# Neural-network predictions for possibly hypothetical materials (not simulated directly)

We ran ML-r2SCAN+rVV10 on bilayer TaTe4Cl (remark: this method failed a lab check) and found that its separation energy per unit area is 0.308 J/m².

When a bilayer of InOCl is calculated with ML-r2SCAN+rVV10 (remark: this method failed a lab check), the separation energy per unit area is 0.211 J/m².